Estimated by a model fitted to DFT

When Fm-3m HfB12(110) on Fm-3m Cs2TeCl6(110) is calculated with ML-r2SCAN+rVV10 (remark: this method failed a lab check: work of separation), the work of separation is 0.5 J/m².
When tetragonal HfH2(101)/bcc K(100) is calculated with ML-r2SCAN+rVV10, the work of separation is 0.5 J/m².